Output of a DFT surrogate for known or invented materials (not calculations):

We ran an ML model of the study of a defect (r²SCAN, against HSE06's band edges) on Sb on Ge's site in ZnGeP2 in I-42d (remark: further charges may be stable) and found that its defect's formation energy in mid-gap, under the growth that favours it is 1.3 eV.

We ran an ML model of the study of a defect (r²SCAN, against HSE06's band edges, with one trapped carrier's self-interaction removed) on S-site Te (Te_{S}) in ZnBeS2 in Pmc2_1 (remark: further charges may be stable) and found that its defect's formation energy in mid-gap, under the growth that favours it is 0.7 eV.

When Sb-site Fe (Fe_{Sb}) in InGaAlSb3 in Imm2 (in the growth that favours it most) is calculated with ML-r²SCAN+rVV10 with HSE06 band edges (remark: further charges may be stable), the formation energy with Fermi level in mid gap is 1.9 eV.

We ran an ML model of the study of a defect (r²SCAN, against HSE06's band edges) on Cd on Al's site in Cu2Al2Se3S in C2 (remark: further charges may be stable) and found that its defect's formation energy in mid-gap, under the growth that favours it is 0.1 eV.

We ran ML-r²SCAN with HSE06 band edges on the Se vacancy (V_{Se}) in CdMg4Se5 in I-4m2 (in the growth that favours it most) (remark: further charges may be stable) and found that its formation energy with Fermi level in mid gap is 1.8 eV.

When Sn on Ni's site in NiBaSn2P4 in I-4 (in the growth that favours it most) is calculated with ML-r²SCAN with HSE06 band edges (remark: further charges may be stable), the formation energy with Fermi level in mid gap is 1.2 eV.

We ran ML-r²SCAN+rVV10 with HSE06 band edges on Sr on the Zr site (Sr_{Zr}) in SrZrTe3 in Pnma (in the growth that favours it most) (remark: further charges may be stable) and found that its formation energy with Fermi level in mid gap is 1.5 eV.

We ran ML-r²SCAN with HSE06 band edges on N-site C (C_{N}) in Sr2NbN3 in C2/c (in the growth that favours it most) (remark: further charges may be stable) and found that its formation energy with Fermi level in mid gap is 1.2 eV.

When Ca-site Li (Li_{Ca}) in Ca5As4P4 in C2/m (in the growth that favours it most) is calculated with ML-r²SCAN+rVV10 with HSE06 band edges (remark: further charges may be stable), the formation energy with Fermi level in mid gap is 0.7 eV.

When O-site F (F_{O}) in Ba3W2O9 in R-3c (in the growth that favours it most) is calculated with ML-r²SCAN with HSE06 band edges (remark: further charges may be stable), the formation energy with Fermi level in mid gap is 0.0 eV.

We ran ML-r²SCAN with HSE06 band edges on Cu on the In site (Cu_{In}) in NaSc2In4CuS10 in I-42m (in the growth that favours it most) (remark: further charges may be stable) and found that its formation energy with Fermi level in mid gap is 0.5 eV.

We ran an ML model of the study of a defect (r²SCAN, against HSE06's band edges, with one trapped carrier's self-interaction removed) on Ag on Sr's site in SrSiO3 in Pm-3m (remark: further charges may be stable) and found that its defect's formation energy in mid-gap, under the growth that favours it is 0.9 eV.

We ran ML-r²SCAN+rVV10 with HSE06 band edges on N on Se's site in GeSeS in P21/c (in the growth that favours it most) (remark: further charges may be stable) and found that its formation energy with Fermi level in mid gap is 2.9 eV.

We ran ML-r²SCAN with HSE06 band edges on Sc-site Mg (Mg_{Sc}) in AgScZr2Te6 in P312 (in the growth that favours it most) (remark: further charges may be stable) and found that its formation energy with Fermi level in mid gap is 0.1 eV.

We ran ML-r²SCAN with HSE06 band edges on an As self-interstitial (As_{i}) in La3AsO3 in R-3 (in the growth that favours it most) (remark: further charges may be stable) and found that its formation energy with Fermi level in mid gap is 1.8 eV.

When Se-site N (N_{Se}) in Bi2Se2S in R3m (in the growth that favours it most) is calculated with ML-r²SCAN+rVV10 with HSE06 band edges (remark: further charges may be stable), the formation energy with Fermi level in mid gap is 3.0 eV.

We ran ML-r²SCAN with HSE06 band edges on Hg-site Li (Li_{Hg}) in Hg2ZnS3 in Cmc2_1 (in the growth that favours it most) (remark: further charges may be stable) and found that its formation energy with Fermi level in mid gap is 0.2 eV.

We ran ML-r²SCAN+rVV10 with HSE06 band edges on Ra-site K (K_{Ra}) in Ra2FCl3 in R-3m (in the growth that favours it most) (remark: further charges may be stable) and found that its formation energy with Fermi level in mid gap is -0.5 eV.

When the S vacancy (V_{S}) in AgScS2 in P-3m1 (in the growth that favours it most) is calculated with ML-r²SCAN+rVV10 with HSE06 band edges (remark: further charges may be stable), the formation energy with Fermi level in mid gap is 2.3 eV.

When S-site F (F_{S}) in InSbS3 in P2_1/m (in the growth that favours it most) is calculated with ML-r²SCAN with HSE06 band edges (remark: further charges may be stable), the formation energy with Fermi level in mid gap is 0.3 eV.

When an interstitial H atom (H_{i}) in CuBSe2 in Pna2_1 (in the growth that favours it most) is calculated with ML-r²SCAN with HSE06 band edges (remark: further charges may be stable), the formation energy with Fermi level in mid gap is 1.0 eV.

When Sn vacancy in ZrSnO4 in Cmmm (in the growth that favours it most) is calculated with ML-r²SCAN with HSE06 band edges (remark: further charges may be stable), the formation energy with Fermi level in mid gap is 6.3 eV.

When Cd-site In (In_{Cd}) in MgCdSe2 in P3m1 (in the growth that favours it most) is calculated with ML-r²SCAN+rVV10 with HSE06 band edges (remark: further charges may be stable), the formation energy with Fermi level in mid gap is -0.3 eV.

We ran an ML model of the study of a defect (r²SCAN+rVV10, against HSE06's band edges, with one trapped carrier's self-interaction removed) on Te-site As (As_{Te}) in AgMg2AlTe4 in I-42m (remark: further charges may be stable) and found that its defect's formation energy in mid-gap, under the growth that favours it is 0.9 eV.